Surrogate-model predictions

ML-HSE06 gives a Na_i interstitial paired with a Na atom at an interstitial site in hexagonal La2O3 (space group P-3m1) a fixed-charge binding energy (q = 0) of 0.32 eV.
estimated r2SCAN predicts that the -2 state of S(i) in WSe2 (bulk 2H) has a migration energy of 1.44 eV.
estimated HSE06 gives the W-on-B substitution as a nearest neighbour of one Li atom in an interstitial position in cubic BN (remark: shallow levels aren't counted) a thermodynamic +4/+3 level above the valence band of 0.96 eV.
ML-HSE06 predicts that Al on Si's site next to S on O's site in HfSiO4 (space group I41/amd) has a neutral-state association energy of 1.64 eV.
estimated HSE06 predicts that Mo interstitial [+2] in ZnSe (zinc-blende) has a diffusion barrier of 1.16 eV.
ML-predicted HSE06 predicts that the Li interstitial immediately neighbouring Br on the O sublattice in low quartz (SiO2) has a binding energy evaluated at the conduction band's bottom of 0.27 eV.
ML-predicted HSE06 gives a complex of Ca substituting for La and an extra Fe atom between lattice sites at nearest-neighbour separation in rhombohedral perovskite LaAlO3 a binding energy with the Fermi level at the valence band's top of 0.91 eV.
surrogate r2SCAN gives vacancy-mediated Lu diffusion in Rh (space group Fm-3m) (fcc, on Rh's site, paired with a vacancy of Rh) a migration barrier of 2.1 eV.